Calculated results with some random noise added

With approximate HSE06, we obtain for the F_O-V_O complex in bixbyite In2O3 (space group Ia-3) a transition level above valence band (+3/+2) of 2.13 eV.
With approximate r2SCAN, we obtain for Fe on interstitial sites in charge state +1 in SiO2 (space group P3221) (α-quartz, unpaired electrons: 3) a long-range migration barrier (along [0 0 1]) of 0.19 eV.
Calculations on the Hf-on-Al substitution and the N_i defect side by side in wurtzite AlN with approximate HSE06 yield a binding energy at E_F = the conduction band's bottom of 1.91 eV.
Calculations on Pt_i in the +2 charge state in SiC (3C) with approximate HSE06 yield an energy barrier for diffusion (excluding formation) (in all three dimensions) of 1.72 eV.
Calculations on Zn occupying one Al site immediately neighbouring one Ca atom in place of a host Al atom in α-Al2O3 (space group R-3c) with approximate HSE06 yield a neutral binding energy of 1 eV.
Calculations on substitutional N on the O site directly beside substitutional Ti on the Hf site in polar orthorhombic HfO2 with approximate HSE06 yield a reaction energy gain for N_O(-1) + Ti_Hf(0) → N_O–Ti_Hf(-1) of 0.24 eV.
Calculations on a tantalum atom occupying a tungsten site paired with interstitial hydrogen in 2H-WSe2 with approximate HSE06 yield a pair binding energy for a Fermi level at the valence band's top of 0.73 eV.
With approximate HSE06, we obtain for the first-neighbour pair formed by interstitial F and a single S atom replacing N in α-GaN (remark: F_i can rearrange into a lower defect) a neutral-state association energy of 3.23 eV.
Calculations on vanadium diffusing interstitially in diamond-cubic germanium (space group Fd-3m) (q=+2, unpaired electrons: 3) with approximate HSE yield a migration barrier in all three dimensions of 1.51 eV.
With approximate HSE06, we obtain for an In atom occupying a Ga site next to Te on the As site in zinc-blende GaAs (space group F-43m) a charge-neutral pair binding energy of -0.28 eV.
With approximate r2SCAN, we obtain for Zn interstitial [+2] in SnO (tetragonal) a migration barrier (within the (0 0 1) plane) of 1.03 eV.
With approximate HSE06, we obtain for Sb substituting for Si immediately neighbouring an extra N atom between lattice sites in silicon a Fermi-level-dependent binding energy at the valence band's top of 0.16 eV.
Calculations on the +2 state of interstitially diffusing Zn in MgO (rock-salt) with approximate HSE06 yield a migration energy (in all three dimensions) of 0.81 eV.
Calculations on Cu hopping via vacancies in Ir (space group Fm-3m) (fcc, on Ir's site, paired with a vacancy of Ir) with approximate r2SCAN yield a migration barrier (in all three dimensions) of 2.65 eV.
Calculations on the C-on-N substitution and one Ti atom in place of a host Si atom on neighbouring sites in β-Si3N4 with approximate HSE06 yield a binding energy with pair and constituents neutral of -0.32 eV.
Calculations on the Ga-on-Ge substitution adjacent to substitutional Ga on the Ge site in rutile GeO2 (space group P42/mnm) with approximate HSE06 yield a transition level above valence band (-1/-2) of 0.83 eV.
Calculations on a nearest-neighbor pair of a missing La atom and substitutional F on the O sublattice in rhombohedral LaAlO3 with approximate HSE06 yield a binding energy, neutral complex from neutral partners of 5.39 eV.
With approximate r2SCAN, we obtain for Au_i in the -1 charge state in GaP (zinc-blende) a migration barrier (in all three dimensions) of 1.13 eV.
Calculations on N substituting for O and a single Sr atom replacing Hf side by side in HfZrO4 (space group Pc) (an ordered alloy) with approximate HSE06 (remark: the host may rearrange around N_O–Sr_Hf(+3)) yield a pair binding energy (N_O(+3) + Sr_Hf(0) → N_O–Sr_Hf(+3)) of 1.79 eV.
Calculations on a nearest-neighbor pair of F in place of one O atom and substitutional Cl on the O sublattice in monoclinic ZrO2 (space group P21/c) with approximate HSE06 yield a stabilization energy of the pair in Cl_O(0) + F_O(0) → Cl_O–F_O(0) of 0.02 eV.
Calculations on Sb in interstitial configuration, q = +3 in BN (zinc-blende) with approximate r2SCAN (remark: r2SCAN's barrier changed by -0.38 eV from the smaller supercell to the larger, so it may not be converged in the cell's size) yield a hopping barrier for long-range diffusion (in all three dimensions) of 5.79 eV.
With approximate HSE06, we obtain for a nearest-neighbor pair of the In vacancy and substitutional C on the P sublattice in zinc-blende InP (remark: C_P–v_In(0) can rearrange into a lower defect; C_P–v_In can rearrange into a lower defect) a E(0/-3) − E_VBM of 0.81 eV.
With approximate HSE06, we obtain for La on Ca's site next to La on Ca's site in fluorite CaF2 (remark: the host may rearrange around La_Ca–La_Ca(-2); the host may rearrange around La_Ca(-1)) a reaction energy gain for La_Ca(-1) + La_Ca(-1) → La_Ca–La_Ca(-2) of 0.75 eV.
With approximate HSE06, we obtain for substitutional Ag on the Zn sublattice next to substitutional Si on the Zn sublattice in B4 ZnO a binding energy (positive if they attract) (Ag_Zn(-1) + Si_Zn(+2) → Ag_Zn–Si_Zn(+1)) of 1.3 eV.
With approximate HSE06, we obtain for the Zn-on-Ga substitution directly beside the Li_Zn substitutional defect in InGaZnO4 (space group P2/m) (an ordered alloy) a 0/-1 charge-state transition energy above the VBM of 0.19 eV.
With approximate HSE06, we obtain for substitutional Al on the La sublattice next to a H_i interstitial in hexagonal La2O3 a neutral binding energy of 1.18 eV.
With approximate r2SCAN, we obtain for Mg migration by the interstitial mechanism in Y2O3 (space group Ia-3) (bixbyite, charge +2) a diffusion barrier (in all three dimensions) of 0.87 eV.
With approximate HSE06, we obtain for the Cl_O substitutional defect immediately neighbouring the N_O substitutional defect in β-Ga2O3 a transition level above valence band (+2/+1) of 1.21 eV.
With approximate HSE06, we obtain for a complex of the Sn_C substitutional defect and the Sn_C substitutional defect at nearest-neighbour separation in diamond (remark: Sn_C–Sn_C(0) may not be converged) a binding energy (positive if they attract) (between neutral defects) of -4.1 eV.
With approximate r2SCAN, we obtain for B atom at an interstitial site in Ni (space group Fm-3m) (fcc) a long-range migration barrier (in all three dimensions) of 1.54 eV.
Calculations on a Mg atom occupying a Cu site paired with a Na_Cu substitution in cuprite Cu2O with approximate HSE06 (remark: the host may rearrange around Mg_Cu–Na_Cu(-1)) yield a CBM-referenced depth of ε(+1/-1) of 0.17 eV.